# Properties predicted by machine learning for known or invented materials (not simulated directly)

Crystal & Space group & Functional & Reflectance (650 nm) [%] \\
\hline
Sr8Mn3Ag2 & P-31m & ML-r²SCAN & 61 \\